ML-r2SCAN predicts that TiNi5P (#123) has a shear modulus of 78 GPa.

ML-r2SCAN gives LaPdGa2Ti4 (#123) a bulk modulus B of 99 GPa.

ML-r2SCAN gives the SiMg–Al2O3 interface (remark: a learned potential made the glass) an unrelaxed work of separation of 1.94 J/m2.

ML-r2SCAN gives Y2ZrGa9 (P4/mmm) a shear modulus of 42.3 GPa.